Properties predicted by machine learning for materials that may not exist (not calculations):

Crystal	Symmetry	System	Functional	Remark	Result
rhombohedral LiPb(11-20)/monoclinic zirconium triselenide (101)	-	-	ML-r2SCAN+rVV10	this method failed a lab check	work of separation W_sep 0.97 J/m2
hexagonal LaSc₇Cu₂Ni₃Ir₃	P6/mmm, No. 191	-	ML-r²SCAN	-	ΔE_f -0.64 eV/atom
monoclinic Rb₂CoF₆ (rubidium cobalt fluoride)	P2₁, No. 4	-	ML-HSE	-	predicted E_g 3.47 eV
hexagonal intermetallic Y₂Cu₃Ga	P6₃/mmc, No. 194	-	ML-r2SCAN, quasi-harmonic to first order	-	direction-averaged linear expansion coefficient α_L(300 K) computed with the r2SCAN functional 15.4 ppm/°C
triclinic La₆Sb₄Te₁₆S₃₃O₁₈	P-1, No. 2	(2 -1 0) surface, from the bulk band edges	ML-HSE	-	ionisation energy 6.00 eV
Sn₂₂.₉In₈Ge₃.₈O₆₅.₃ glass	-	-	ML-r2SCAN+rVV10	a learned potential made the glass	Young's modulus (Y) 118 GPa
TaS	P-3m1	Ta migration by the vacancy mechanism, path: the easiest	ML-r2SCAN+rVV10 on a learned potential's paths	-	diffusion energy barrier 2.27 eV
BaTi0.5Ge0.5O3/LaGaO3 on PrScO3(001)	-	-	an ML model of a dielectric-dependent hybrid + spin-orbit coupling	this method failed a lab check	barrier height for electrons going from the first layer to the second layer 1.18 eV